All results below come from a machine-learned surrogate that estimates what the named method would give; none is a calculation or measurement. Some random noise has been added.

The table lists the ML-r2SCAN+rVV10 work of separation after relaxation for the W(110)/V2C(111) (ζ-Fe2N structure) interface with 9.0e14 atoms/cm² of B (remark: this method has passed no lab check, and failed one on pairs that react) as 5.66 J/m².
The value we adopt for the ML-r2SCAN+rVV10 relaxed work of separation (impurity left on the energetically preferred surface) of a layer of Co(0001) on a substrate of Pt-ended PtCoO2(0001) (delafossite structure) with 2/3 ML of C sandwiched between them (remark: this method has passed no lab check, and failed one on pairs that react) is 5.4 J/m².
Density functional theory with ML-r2SCAN+rVV10 puts the relaxed adhesion energy (work per area to split the interface, minimized over which surface keeps the impurity) for B-ended ScB2(0001) (aluminium diboride structure) coated with CoAl(110), with 1/4 ML of Cl at the boundary (remark: this method has passed no lab check, and failed one on pairs that react) at 0.3 J/m2.
For W(110) bonded to B-ended aluminium diboride-type ScB2(11-21) with N at a coverage of 0.17 ML in between (remark: not checked against measurements), ML-r2SCAN gives the relaxed film-substrate work of separation as about 4.2 J/m².
When Nb(110) in contact with BaO-ended cubic perovskite-type BaTiO3(001) across an interface containing F at a coverage of 0.58 ML (remark: this method failed a lab check: a work of adhesion's change between two substrates) is treated with ML-r2SCAN+rVV10, the relaxed film-substrate work of separation is 0.9 J/m2.
Modelling the interface between Co(0001) and Ti-ended PbTiO3(100) (tetragonal perovskite structure) containing a sheet density of 7.7e14 B atoms per cm² (remark: not checked against measurements) with ML-r2SCAN, one finds that the relaxed work of separation (impurity left on the energetically preferred surface) is 2.89 J/m2.
Modelling Pt3Sn(111) on CaF2(111) (fluorite structure) with 3/4 ML of O trapped beneath the film (remark: this method failed a lab check: a work of adhesion's change between two substrates) with ML-r2SCAN+rVV10, one finds that the interfacial work of separation is 0.6 J/m2.
The relaxed adhesion energy (work per area to split the interface, minimized over which surface keeps the impurity) obtained with ML-r2SCAN+rVV10 for the Bi(0001)/Mo-ended cubic perovskite-type SrMoO3(001) interface with O at 1.83 monolayer coverage (remark: this method has passed no lab check, and failed one on pairs that react) is 1.12 J/m2.
If ML-r2SCAN is used for a film of TiAl(101) on PtCoO2(01-12) (delafossite structure) with 1.2e15 atoms/cm² of H at the interface (remark: not checked against measurements), the resulting relaxed separation energy per unit area is 1.8 J/m².
Here the relaxed work of separation for the Ir(111)/ZrO2(101) (tetragonal zirconia structure) junction incorporating O at a dose of 4.4e14 cm^-2 (remark: this method failed a lab check: a work of adhesion's change between two substrates) is given by ML-r2SCAN+rVV10 as about 1.1 J/m².
Q: What is the ML-r2SCAN+rVV10 interfacial work of separation for the In(101)/zircon-type ScPO4(100) stack with 1.3e15 atoms/cm² of Cl between the layers (remark: this method failed a lab check: a work of adhesion's change between two substrates)? A: about 0.3 J/m2.
For the CuZn(110)/Zr-ended 211 MAX-type Zr2SnC(0001) interface with N at an areal density of 8.2 nm^-2 (remark: not checked against measurements), we find the ML-r2SCAN relaxed work of separation (impurity left on the energetically preferred surface) to be about 1.7 J/m².
The ML-r2SCAN+rVV10 work of separation for Tl(0001) on Pd2Si(0001) (Fe2P structure) with N at 2.1 atoms per nm² trapped beneath the film (remark: this method has passed no lab check, and failed one on pairs that react) is 1.8 J/m².
For the interfacial work of separation for a film of Pd(001) on Sr-ended orthorhombic perovskite-type SrHfO3(101) with C at 6.0 atoms per nm² at the interface (remark: not checked against measurements), the ML-r2SCAN value is 0.9 J/m2.
Note on TiN(001) on Ti-ended 312 MAX-type Ti3AlC2(0001) with H impurities at 2.1e14 cm⁻² where the two meet (remark: not checked against measurements): work of separation after relaxation with ML-r2SCAN is 2.0 J/m².
